Estimated by a model fitted to DFT

Formula; Theory; Remark; Work of separation W_sep [J/m2]
Fd-3m LaRh2(110) on P63/mmc Ti(10-11); estimated r²SCAN+rVV10; -; 4.5
lanthanum(0001) [P63/mmc]/copper aluminum oxide (11-20) [R-3m] interface; estimated r²SCAN+rVV10; this method failed a lab check: work of separation; 1.6
antimony(0001)/yttrium orthovanadate (110); estimated r²SCAN+rVV10; this method failed a lab check: a work of adhesion's change between two substrates; 0.3
potassium triselenide (010) [Cmc21]/thallium bromide (100) [Pm-3m] interface; estimated r²SCAN+rVV10; -; 0.5
molybdenum phosphide (10-11) [P-6m2]/zinc oxide (10-10) [P63mc] interface; estimated r²SCAN+rVV10; this method failed a lab check: work of separation; 1.8
Fd-3m Bi2Ru2O7(110) on Pna21 LiB3O5(100); estimated r²SCAN+rVV10; this method failed a lab check: work of separation; 1.4
tantalum nitride (10-11) [P-6m2]/tungsten(111) [Im-3m] interface; estimated r²SCAN+rVV10; -; 5.3
PdCu3(100) [Pm-3m]/strontium molybdate (001) [I41/a] interface; estimated r²SCAN+rVV10; this method failed a lab check: work of separation; 0.9